Predictions of a model fitted to DFT for real and hypothetical materials

Q: What does ML-r²SCAN give for melt-quenched amorphous In-Zn-Sn-O (cation ratio In:Zn:Sn = 64:27:9) (remark: a learned potential made the glass)?
A: The static dielectric constant is 15.

Task: estimate the ML-r²SCAN result for amorphous Al66Ge34 oxide (remark: a learned potential made the glass).
Answer: static dielectric constant 9

Task: estimate the ML-r²SCAN result for melt-quenched amorphous Si-Al-Hf-O-N (cation ratio Si:Al:Hf = 40:31:29, N/(N+O) = 0.14) (remark: a learned potential made the glass).
Answer: static dielectric constant 10

Q: What does ML-r²SCAN give for melt-quenched amorphous TiLaGeOx (Ti:La:Ge = 62:29:9) (remark: a learned potential made the glass)?
A: The static dielectric constant is 25.

Q: What does ML-r²SCAN give for melt-quenched amorphous AlLaYPOx (Al:La:Y:P = 41:32:19:8) (remark: a learned potential made the glass)?
A: The static dielectric constant is 15.

Task: estimate the ML-r²SCAN result for melt-quenched amorphous TePGeOx (Te:P:Ge = 71:22:7) (remark: a learned potential made the glass).
Answer: static dielectric constant 18

Q: What does ML-r²SCAN give for amorphous Fe93Ca7 oxynitride with 29% N (remark: a learned potential made the glass)?
A: The static dielectric constant is 16.

Task: estimate the ML-r²SCAN result for amorphous Si56Ca37Nb7 oxide (remark: a learned potential made the glass).
Answer: static dielectric constant 8

Q: What does ML-r²SCAN give for melt-quenched amorphous aluminum yttrium oxide (Y/(Al+Y) = 0.41) (remark: a learned potential made the glass)?
A: The static dielectric constant is 13.

Q: What does ML-r²SCAN give for amorphous S42Ti24Zn24Ga10 oxide (remark: a learned potential made the glass)?
A: The static dielectric constant is 10.

Task: estimate the ML-r²SCAN result for amorphous Ta38Si37Pd25 oxide (remark: a learned potential made the glass).
Answer: static dielectric constant 10

Task: estimate the ML-r²SCAN result for melt-quenched amorphous GaHfInZnOx (Ga:Hf:In:Zn = 46:25:25:4) (remark: a learned potential made the glass).
Answer: static dielectric constant 15